ML estimates for materials that may not exist (not calculations):

CsSbCl4 (C2/m) by ML-r2SCAN+rVV10 -> hole effective mass mh* 3.6 m₀
hexagonal LiPd(10-11) on tetragonal CuAlS2(110) by ML-r2SCAN+rVV10 with HSE06 band edges (remark: this method failed a lab check) -> Schottky barrier Φn 1.50 eV
HfGdFrO4 (P-421m) by ML-r2SCAN -> estimated Eg 3.82 eV
tetragonal Mo5Si3(110) grown on α-CaF2(111) by ML-r2SCAN+rVV10 (remark: this method failed a lab check) -> work of interfacial separation 0.64 J/m²
AgNbO3–LaAl0.25Y0.75O3 heterointerface on SrSnO3(001) by an ML model of a dielectric-dependent hybrid + SOC (remark: this method failed a lab check) -> valence band discontinuity ΔEv (positive if higher in the first layer) 0.85 eV
Mg0.1875Cd0.0625Zn0.75O–In0.0625Al0.75Ga0.1875N heterointerface on GaN(0001) by ML-HSE06 + SOC (remark: this method failed a lab check) -> conduction band discontinuity ΔEc (positive if higher in the second layer) 1.00 eV
scheelite HoAsO4 by ML-r2SCAN+rVV10 -> rigidity modulus 82 GPa
InLaTeO6 (P-31c), K-for-La substitution by ML-HSE06 (remark: further charges may be stable) -> trap level Et − Ev (0/−) 0.92 eV